Predictions of a model fitted to DFT for real and hypothetical materials:

ML-DD-RSH-CAM run on Cu6 Nb1 Se8 Ta1 [F-43m], N_Se defect (remark: further charges may be stable) finished: (1+/0) donor level above the valence band = 0.61 eV
ML-DFT-r2SCAN run on Cu2 P2 Sc1 [P-3m1] finished: plasma frequency = 4.61 eV
ML-r2SCAN+rVV10 with HSE06 band edges run on ZnTe(110) contacted by Co2MnAl(110) (remark: this method failed a lab check) finished: Schottky barrier Φn = 0.72 eV
ML-DFT-r2SCAN run on Hg1 Se1 [F-43m], neutral V_Se defect, under selenium-rich conditions finished: energy of formation = 1.38 eV
ML-r2SCAN with HSE06's shift run on Si0.68Al0.19Zr0.13OxNy glass (N/(N+O) = 0.37) (remark: a learned potential made the glass; this method failed a lab check) finished: estimated optical band gap (Tauc) = 4.03 eV
ML-r2SCAN+U run on Ce1 Cs2 F6 Li1 [Fm-3m], at 300 kelvin finished: kL (no isotope scattering) = 1.20 W m⁻¹ K⁻¹
ML-DFT-HSE06 run on AgInGe2Se6 [Cc] finished: estimated E_gap = 1.97 eV
ML-DFT-HSE06 run on amorphous Si61Al39 oxynitride with 11% N (remark: a learned potential made the glass) finished: estimated Eg including tail states = 4.96 eV
ML-r2SCAN+rVV10 run on Al(111) in contact with TiC(110) (remark: this method failed a lab check) finished: work of separation = 3.90 J/m^2
ML-DFT-r2SCAN run on (100) Ga1 Pr2 Pt1 surface [Cmcm] finished: surface energy per unit area = 1.04 J/m^2
ML-DFT-r2SCAN run on KYHf2N4 [R-3m] finished: static relative permittivity = 33.2
ML-r2SCAN+rVV10 run on bilayer Au2CS2 (remark: this method failed a lab check) finished: work of separation = 0.318 J/m^2